Approximate values from a learned model for real and hypothetical materials (not first-principles results).

We ran ML-r2SCAN+rVV10 on (ClO2)FeF4 (Cc, #9) and found that its vibrational contribution to the free energy at 100 K is 59.6 meV per atom. When IrTaO4 (Cc, #9) is calculated with ML-r²SCAN, the vibrational contribution to the free energy at 100 K is 69.5 meV per atom.